Estimates, from a fitted model

For each compound: ML-estimated θ_D [K]; ML-estimated volume per atom [Å³]; ML-estimated shear modulus [gigapascals]
Co1.2125GeRu0.0375 (P213) | 413, 12.56, 76
Sr2P3Au | 283, 23.2, 37
Ce4STi2 | 193, 26.2, 23
In6Ga3SbAs3P5 | 289, 25.2, 34
Ti6CoBi2O8 | 391, 13.46, 59
Nd2Ge5Yb (Cmcm, orthorhombic) | 267, 21.8, 41
Mn3Ni6Pt2 | 359, 12.64, 80
Na2GePb | 167, 27.3, 10
SrSi3 | 414, 20.6, 40
CuTe2Pd2 | 200, 19.60, 24
TaMgS2 | 384, 16.35, 67
Pr3HfSn5 | 232, 26.8, 39
Zn3Pd2F10 | 342, 12.41, 31
Mn2.7Ga0.4Br0.6 | 306, 16.14, 40
BaCo2 (Fd-3m) | 177, 19.91, 18
SnPd6W6 | 302, 15.41, 90